Machine-learning estimates, not calculations

compound & space group & case & functional & binding energy Eb ((Cd_Hf-Hᵢ)⁻¹ from Cd_Hf⁻² + Hᵢ⁺¹, > 0 is attractive) [eV] \\
\hline
polar orthorhombic HfO₂ & Pca2₁ & nearest-neighbor Hᵢ–Cd_Hf pair & ML-predicted DFT-HSE06 & 0.83 \\